Properties predicted by machine learning for materials that may not exist (not first-principles results).

Al in P63/mmc, dilute Sb solute by ML-r²SCAN => heat of solution ΔH_sol from the pure element 1.3 eV